| Crystal | Symmetry | Functional | Remark | Top optical phonon [cm⁻¹] |
|---|---|---|---|---|
| In3AuRh2Ti3Li2 | P3m1, No. 156 | ML-HSEsol | without LO-TO splitting | 404 |